Estimated by a model fitted to DFT

{"formula": "hexagonal GaN", "case": "Sc_Ga substitutional defect next to the Zr_Ga substitutional defect", "xc": "estimated HSE06", "binding energy, neutral complex from neutral partners [eV]": 0.09}